These calculated values have been blurred a little, so none is exact.

Method: approximate HSE06; property: 3D migration energy barrier E_m; structure: Br_i diffusion in CaF2 (Fm-3m, fluorite-type, charge state +1); value: about 1.08 eV.
In the case of H_i diffusion in BAs (F-43m, zinc-blende, charge state -1), the 3D migration energy barrier E_m from approximate HSE06 is about 1.15 eV.
Note on the cadmium–vacancy pair moving on the magnesium sublattice in MgO (Fm-3m, rock-salt, charge state -2): 3D migration energy barrier E_m with approximate HSE06 is 2.09 eV.
Next is H migration by the interstitial mechanism in SiO2 (P3221, α-quartz, charge +1), where approximate HSE06 puts the migration barrier height along [0 0 1] at 0.13 eV.
For Sn migration by the vacancy mechanism in CoSi2 (Fm-3m, fluorite-type, on Co's site, paired with a vacancy of Co) (remark: In r2SCAN the search met a form with two or more host atoms on other elements' sites, 1.5 eV under the path's top), the 3D migration energy barrier E_m expected from approximate r²SCAN is 3.23 eV.
Within approximate r²SCAN, the migration energy in the (0 0 1) plane for the nitrogen–vacancy pair moving on the oxygen sublattice in SnO (P4/nmm, tetragonal, charge state -1) (remark: In r2SCAN, at the highest saddle, a mostly filled level lies 0.15 eV above the host's conduction edge, so with that method's gap the defect may not hold this charge there) comes to 1.80 eV.
Q: What is the approximate HSE06 3D migration energy barrier E_m for Zr_i diffusion in InP (F-43m, zinc-blende, charge state +4)? A: about 2.32 eV.
